Estimated by a model fitted to DFT

4H-SiC, N_i defect immediately neighbouring Cl substituting for C | ML-predicted HSE06 (remark: shallow levels aren't counted) | ε(+2/+1) above the valence band maximum 1.99 eV
bixbyite Sc2O3, W substituting for Sc in the first coordination shell of the Zr-on-Sc substitution | estimated HSE06 (remark: shallow levels aren't counted) | 0/-1 level, VBM-referenced 5.07 eV
C (space group Fd-3m), extra Mn atom between lattice sites as a nearest neighbour of interstitial Be | ML-predicted HSE06 (remark: shallow levels aren't counted) | thermodynamic charge transition level (+1/0) from the valence band 4.1 eV
alpha-SnO (space group P4/nmm), one Li atom in place of a host Sn atom paired with Ga occupying one Sn site at nearest-neighbour distance | estimated HSE06 (remark: shallow levels aren't counted) | 0/-2 ionization level above the VBM 0.45 eV
hexagonal La2O3, nearest-neighbor pair of sodium substituting for lanthanum and germanium at a lanthanum site | surrogate HSE06 (remark: shallow levels aren't counted) | (-1/-3) level measured from the valence band maximum 3.61 eV
α-Al2O3, C at a site normally held by Al as a nearest neighbour of Be at a site normally held by Al | ML-HSE06 (remark: shallow levels aren't counted) | energy of the -4/-5 transition above the valence band top 7.71 eV
α-quartz SiO2, nearest-neighbor pair of a H_i interstitial and Sr replacing a Si atom | ML-estimated HSE06 (remark: shallow levels aren't counted) | E(0/-1) − E_VBM 2.25 eV
wurtzite AlN (space group P63mc), Fe_Al-Nb_Al pair | estimated HSE06 (remark: shallow levels aren't counted) | (+1/0) level measured from the valence band maximum 3.31 eV
HfO2 (space group Pca21), F interstitial paired with the C-on-O substitution at nearest-neighbour distance | ML-estimated HSE06 (remark: shallow levels aren't counted) | -1/-3 level, VBM-referenced 3.72 eV
germanium, Cl at a Ge site beside Bi in place of one Ge atom | estimated HSE06 (remark: shallow levels aren't counted) | ε(0/-1) above the valence band maximum 0.7 eV
HfZrO4 (space group Pc), K_Zr-Y_Zr pair, an ordered alloy | estimated HSE06 (remark: shallow levels aren't counted) | position of the -2/-4 level above the VBM 1.93 eV
2H-WS2 (space group P63/mmc), Cl on the S site next to In on the W site | ML-predicted HSE06 (remark: shallow levels aren't counted) | 0/-1 level relative to the VBM 0.03 eV